Surrogate-model predictions for possibly hypothetical materials (not calculations).

Calculations on the (130) surface of LaMn4Si2 in Cmmm with ML-r2SCAN meta-GGA yield a work function of 3.67 eV.
With ML-r2SCAN meta-GGA, we obtain for Y2Ir2Sn(310) surface in P4/mbm, #127 a work function of 3.65 eV.
With ML-r2SCAN meta-GGA, we obtain for the (0001) surface of V18FeSn2IrPt2 in P-31m a work function of 4.09 eV.
With ML-r2SCAN meta-GGA, we obtain for CaBaMg(101) surface in P4/nmm, #129 a work function of 2.60 eV.
With ML-DFT (PBEsol), we obtain for the (100) surface of Ta3Pd in Pm-3n a work function of 4.27 eV.
Calculations on Sr2Co3Hg2(100) surface in Imm2, #44 with ML-r2SCAN meta-GGA yield a work function of 3.15 eV.
With ML-r2SCAN meta-GGA, we obtain for CaCo6Si2IrPt3(110) surface in Pmm2, #25 a work function of 4.07 eV.
Calculations on Gd3Ru(101) surface in Pnma, #62 with ML-r2SCAN meta-GGA yield a work function of 2.95 eV.